## Na2Al2In2Te5 (space group P4)
ML-HSE06 results
optical dielectric constant: 8.8

## Ag1 Al5 S8 (space group P-42m, no. 111)
ML-HSE06 results
optical dielectric constant: 4.60